Neural-network predictions for real and hypothetical materials (not calculations).

Within ML-r2SCAN+rVV10 and PBEsol+U, Co2Se9 in C2/c is found to have an electronic permittivity of 16.2.

Within ML-DFT-HSE06, LiFe3Cu2F12 in Cmcm is found to have an electronic permittivity of 3.43.